ML-DFT-r2SCAN gives MgAcInS4 in Imma an electron m* (∥ c) of 0.237 m_e.
ML-r²SCAN+rVV10 predicts that tetragonal Ag2MgSnS4 in I-42m, no. 121 has an electron m* (∥ c) of 0.227 m_e.
ML-r²SCAN+rVV10 predicts that rhombohedral ordered SrCl0.5Br1.5 in R-3m, no. 166 has an electron m* (∥ c) of 0.49 m_e.
ML-r²SCAN+rVV10 predicts that (NH4)2HAsO4 in P21/c has an electron m* (∥ c) of 0.55 m_e.
ML-r²SCAN+U predicts that trigonal Cu2CoGaO4 in P-3m1, no. 164 has an electron m* (∥ c) of 0.79 m_e.
ML-DFT-r2SCAN gives monoclinic Ba3Np2PuO9 in C2/m, no. 12 an electron m* (∥ c) of 9.9 m_e.
ML-r²SCAN+U predicts that rhombohedral Cs2CoMnO6 in R-3, no. 148 has an electron m* (∥ c) of 10.3 m_e.
ML-DFT-r2SCAN gives orthorhombic RbLiY2O4 in Cmcm, no. 63 an electron m* (∥ c) of 1.23 m_e.
ML-r²SCAN+U gives LaScTeO6 in P312 an electron m* (∥ c) of 0.99 m_e.
ML-r²SCAN+rVV10 predicts that Li6MgRu3Cl20 in P-1 has an electron m* (∥ c) of 12.0 m_e.
ML-DFT-r2SCAN gives orthorhombic SrGa2ThN4 in Fmm2, no. 42 an electron m* (∥ c) of 0.45 m_e.
ML-DFT-r2SCAN gives triclinic Ac2Lu3Cu4TeO12 in P-1, no. 2 an electron m* (∥ c) of 2.07 m_e.